Machine-learning estimates, not calculations

According to estimated HSE06 hybrid DFT, the complex formed by Mn replacing Hf and Al replacing Hf in hafnium oxide (space group Pca21) has an E_bind for Al(Hf)[0] + Mn(Hf)[+] -> (Al(Hf)-Mn(Hf))[+] (positive means attraction) of 0.54 eV. At the surrogate HSE06 hybrid DFT level, the complex formed by Mn replacing Al and In replacing Al in wurtzite aluminum nitride shows an E_bind for In(Al)[0] + Mn(Al)[+] -> (In(Al)-Mn(Al))[+] (positive means attraction) of 0.07 eV.